Estimated by a model fitted to DFT

ML-HSE06 gives F on S's site next to Se on S's site in bulk 2H-MoS2 an association energy for F_S(0) + Se_S(0) → F_S–Se_S(0) of 0.05 eV. surrogate HSE06 gives Na occupying one Be site next to Zr at a site normally held by Be in bromellite (BeO) a complex binding energy with E_F at mid-gap of 1.4 eV. ML-predicted HSE06 gives Si on B's site next to interstitial Cl in cubic BAs a binding energy (attraction positive) for Si_B(+1) + Cl_i(-1) → Si_B–Cl_i(0) of 0.72 eV. ML-predicted HSE06 gives the Be_In-N_O pair in bixbyite In2O3 (Ia-3) a pair binding energy (Be_In(-1) + N_O(+2) → Be_In–N_O(+1)) of 2.08 eV.